SrPd4Al3 intermetallic [R-3m] by ML-r2SCAN → cohesion energy 4.45 eV atom⁻¹
strontium ruthenium germanide (SrRu3Ge7) [R-3c] by ML-r2SCAN → cohesion energy 4.62 eV atom⁻¹